Mg3LaO5H2Cl (space group No. 11) by ML-r2SCAN, of the electrons alone, at long wavelengths => Δn 0.037
Co-Zn compound Co3Zn7 (space group No. 10) by ML-r2SCAN => volumetric mass density 8.24 g/cm3
Ga4In2Mg8Ca4O21 (space group No. 63) by ML-r2SCAN + spin-orbit coupling => spin-splitting parameter α of the conduction band 0.0000 eV Å
lanthanum palladium platinum antimonide (La2Pd3PtSb4) (space group No. 6) by ML-r2SCAN => predicted energy gap including spin-orbit interaction 0.00 eV